Estimated by a model fitted to DFT

hexagonal La2O3 [P-3m1], interstitial Co next to interstitial La; surrogate HSE06 (remark: shallow levels aren't counted); transition level below conduction band (+4/+3) 1.63 eV
rhombohedral perovskite LAO, defect pair of the Na interstitial and the vanadium interstitial; estimated HSE06 (remark: shallow levels aren't counted); (+5/+4) level's depth below the conduction band minimum 4.47 eV
α-Al2O3, complex of Cl on the O site and substitutional Li on the Al sublattice; estimated HSE06 (remark: shallow levels aren't counted); +2/+1 transition level relative to the CBM (downward) 7.59 eV
monoclinic HfO2 [P21/c], Ag at a site normally held by Hf and Al at a site normally held by Hf on neighbouring sites; ML-HSE06 (remark: shallow levels aren't counted); depth of the 0/-1 level below the CBM 4.66 eV
SiGe, ordered as zinc blende (the real alloy is random), interstitial Si atom as a nearest neighbour of the O interstitial; ML-HSE06 (remark: shallow levels aren't counted); +2/0 level below the conduction band minimum 0.56 eV
hexagonal GaN, Be_Ga substitutional defect immediately neighbouring La substituting for Ga; ML-estimated HSE06 (remark: shallow levels aren't counted); E_C − ε(0/-1) 2.29 eV
diamond, Cl at an interstitial site and the Al-on-C substitution on neighbouring sites; estimated HSE06 (remark: shallow levels aren't counted); +1/0 transition level relative to the CBM (downward) 4.77 eV
wurtzite AlN, sodium at an aluminum site paired with a Sc_Al substitution; ML-HSE06 (remark: shallow levels aren't counted); transition level below conduction band (0/-1) 4.35 eV
sinoite (Si2N2O), interstitial Cl atom and C occupying one O site on neighbouring sites; ML-HSE06 (remark: shallow levels aren't counted); transition level below conduction band (+2/+1) 6.54 eV
zinc-blende GaAs [F-43m], Sc occupying one Ga site adjacent to one F atom in an interstitial position; ML-estimated HSE06 (remark: shallow levels aren't counted); transition level below conduction band (+1/-1) 1.15 eV
bulk hexagonal BN, W at a site normally held by B adjacent to Si occupying one B site; surrogate HSE06 (remark: shallow levels aren't counted); -1/-2 thermodynamic level below the CBM 0.2 eV
C-type Y2O3, substitutional F on the O site as a nearest neighbour of one S atom in place of a host O atom; estimated HSE06 (remark: shallow levels aren't counted); CBM-referenced depth of ε(+1/-1) 0.66 eV